Machine-learning estimates, not calculations

compound	symmetry	case	method	result
rutile SnO2	P42/mnm	substitutional In on the Sn site next to an interstitial Cr atom	estimated HSE06	charge-neutral pair binding energy 2.96 eV
wurtzite ZnO	-	complex of Na at an interstitial site and substitutional In on the Zn site at nearest-neighbour separation	ML-HSE06	binding energy of the complex formed via In_Zn(+1) + Na_i(+1) → In_Zn–Na_i(+2) -0.48 eV
C-type Y2O3	-	Ni interstitial beside a N atom occupying an O site	surrogate HSE06	reaction energy gain for N_O(-1) + Ni_i(0) → N_O–Ni_i(-1) 0.45 eV
zinc-blende GaP	-	Be on Ga's site next to Te on P's site	surrogate HSE06	binding energy with pair and constituents neutral 2.94 eV
ZnTe	F-43m	Sr_Zn-N_i complex	estimated HSE06	energy gain upon Sr_Zn(0) + N_i(0) → Sr_Zn–N_i(0) 0.26 eV
wurtzite GaN	-	first-neighbour pair formed by Cl substituting for N and Sn at a site normally held by Ga	ML-predicted HSE06	energy gain upon Cl_N(+2) + Sn_Ga(+1) → Cl_N–Sn_Ga(+3) -1.42 eV
monoclinic ZrO2	-	substitutional Nb on the Zr site with the Li_Zr substitutional defect as its nearest neighbour	estimated HSE06	binding energy, neutral complex from neutral partners 3.11 eV
zinc-blende GaAs	-	nearest-neighbor pair of a Ga atom occupying an As site and Ca at a Ga site	surrogate HSE06	defect-pair binding energy for Ca_Ga(-1) + Ga_As(-1) → Ca_Ga–Ga_As(-2) -0.28 eV
HfZrO4	Pc	Al on the Zr sublattice directly beside a single Sc atom replacing Zr, an ordered alloy	ML-estimated HSE06	fixed-charge binding energy (q = -2) -0.08 eV
monoclinic HfO2	P21/c	nearest-neighbour configuration of Y on the Hf sublattice and In substituting for Hf	surrogate HSE06	binding energy, neutral complex from neutral partners 1.06 eV
α-Al2O3	-	Be_Al-C_Al complex	ML-predicted HSE06	defect-pair binding energy for Be_Al(-1) + C_Al(-3) → Be_Al–C_Al(-4) -0.68 eV
wurtzite BeO	-	Cl_i defect adjacent to Hf on the Be sublattice	ML-HSE06	association energy for Hf_Be(-1) + Cl_i(-1) → Hf_Be–Cl_i(-2) 2.07 eV
bulk hexagonal BN	-	Si on B's site next to W on B's site	ML-estimated HSE06	neutral-state association energy 1.49 eV
beta-Ga2O3	C2/m	first-neighbour pair formed by one Li atom in place of a host Ga atom and an extra Ni atom between lattice sites	ML-estimated HSE06	reaction energy gain for Li_Ga(-2) + Ni_i(+2) → Li_Ga–Ni_i(0) 2.9 eV
2H-MoS2	-	F_i defect with the Be-on-Mo substitution as its nearest neighbour	surrogate HSE06	binding energy of the -3 complex -0.5 eV
rhombohedral LaAlO3	-	Nb_La-F_i pair	ML-estimated HSE06	charge-conserving binding energy for Nb_La(0) + F_i(-1) → Nb_La–F_i(-1) 0.39 eV
4H-SiC	P6₃mc, #186	vanadium interstitial complexed with a carbon interstitial	ML-DFT-HSE06	binding energy of the complex for Cᵢ• + vanadiumᵢ•• → (Cᵢ-vanadiumᵢ)••• (positive means attraction) 1.07 eV
zinc-blende Si0.5Ge0.5	-	Fe interstitial adjacent to a vanadium interstitial, an ordered alloy	surrogate HSE06	pair binding energy (> 0 is attractive) for neutral defects 0.58 eV
Si2N2O	Cmc21	missing N atom paired with a Li interstitial	ML-HSE06	binding energy (positive if they attract) (v_N(-1) + Li_i(0) → v_N–Li_i(-1)) 2.96 eV
zinc-blende ZnS	F-43m	Ta_Zn-V_Zn complex	surrogate HSE06	energy gain upon Ta_Zn(+1) + v_Zn(0) → Ta_Zn–v_Zn(+1) 0.28 eV
zinc-blende BAs	-	one Y atom in place of a host B atom directly beside one Ti atom in place of a host B atom	ML-HSE06	binding energy at E_F = mid-gap 0.18 eV
ceria (CeO2)	-	Re at a site normally held by Ce and C on the O sublattice side by side	ML-predicted HSE06	fixed-charge binding energy for C_O(-1) + Re_Ce(+2) → C_O–Re_Ce(+1) 2.51 eV
wurtzite AlN	P63mc	Si atom occupying an Al site paired with Te in place of one N atom	ML-estimated HSE06	charge-neutral pair binding energy 1.97 eV
MgO	Fm-3m	nearest-neighbor pair of interstitial Co and B replacing a Mg atom	ML-HSE06	energy released by the reaction B_Mg(+1) + Co_i(+2) → B_Mg–Co_i(+3) 0.36 eV
germanium	-	complex of As on the Ge sublattice and the Zn_Ge substitutional defect at nearest-neighbour separation	surrogate HSE06	Fermi-level-dependent binding energy at the valence band's top 0.87 eV
InGaZnO4	P2/m	Ca_Zn-Se_O complex, an ordered alloy	ML-estimated HSE06	binding energy (positive if they attract) (Ca_Zn(0) + Se_O(+1) → Ca_Zn–Se_O(+1)) 0.09 eV
diamond cubic Si	Fd-3m	one Na atom in an interstitial position and the N-on-Si substitution on neighbouring sites	ML-HSE06	equilibrium binding energy at the conduction band's bottom 1.16 eV
beta-Si3N4	P63/m	Fe atom at an interstitial site beside As on the Si site	estimated HSE06	binding energy of the pair in charge state -2 1.78 eV